Estimates for ideal, clean interfaces

## orthorhombic scandium monogermanide (001) on a trigonal Co2AlSi2(0001) substrate
ML-estimated r2SCAN+rVV10 results
work of separation: 2.5 J/m²

## cubic SrHg(110) on a rock-salt lanthanum bismuthide (100) substrate
ML-estimated r2SCAN+rVV10 results
work of separation: 1 J/m²